Estimates, from a fitted model

Columns: ML-estimated band gap [electron volts]; ML-estimated volume per atom [Å³]; ML-estimated Debye temperature [K]; ML-estimated formation enthalpy [eV atom⁻¹]; ML-estimated thermal conductivity [W/(m K)]
Cs2Hf3MgTe8 (P212121): 0.86, 35.9, 139, -1.1, 0.52
Cs3Bi2Cl7.65Br1.35: 2.96, 34.4, 141, -1.6, 0.254
IrSe3Cl11: 2.22, 26.7, 149, -0.48, 1.00
Ba3AsTe5 (P63/mcm): 0.90, 36.6, 161, -1.4, 0.58
SrTbAgTe3: 1.44, 30.5, 181, -1.4, 0.84
KZnCdSnAs3: 0.82, 26.1, 211, -0.32, 0.98
Rb4Sb2CuCl12: 1.31, 29.6, 165, -1.5, 0.477
Pr0.8La0.2N: 1.22, 17.48, 369, -1.6, 2.37